Estimates, from a fitted model

Columns: ML-estimated index of refraction; ML-estimated thermal conductivity [W/mK]
InAuO3 [Pbca]: 2.41 7.4
Ba₃La₄O₉: 2.01 1.39
SnBaO₂: 2.25 1.99
CuIF: 2.55 1.76
Li2Ag4AsClO4: 2.04 0.67
Pr4Pt3O12: 2.45 3.77
Sr₃Cr₂(SiO₄)₃: 1.84 3.70
TlGa(CN)₄ [#88]: 1.64 2.07
Dy₂Si₂H₄O₉: 1.73 2.16
Si(Sb₃O₅)₄: 2.25 1.43
Ba₃In₂N₆H₆O₁₈: 1.68 1.22
BaIn4Se7: 2.65 0.56
KHg2TlO3F2: 2.03 1.31
Ba3Ca2(OH)12: 1.63 2.18
MnAgF₃: 1.60 1.72
NH₄ZnF₃: 1.46 1.86
In₂(MoO₄)₃ [#148]: 1.77 3.55
LiCu₂I₅: 2.28 0.85
Si₀.₄Mg₀.₆: 4.42 5.8
AsBe4KO7: 1.61 3.50
Mg2SiS4 [Pnma]: 2.16 2.36
RbAlSiO4: 1.54 2.46
Cs₀.₇₅K₀.₂₅Cl: 1.59 0.75
Rb₂Ba₂S₃O₁₂: 1.58 1.23